| formula | symmetry | functional | remark | result |
|---|---|---|---|---|
| BaTlCrTe3 | P2_1/m, monoclinic | ML-r2SCAN+rVV10 | - | electron band mass 1.43 m0 |
| IrV–amorphous HfO2 interface | - | ML-r²SCAN | a learned potential made the glass; this method failed a lab check | eWF 4.17 eV |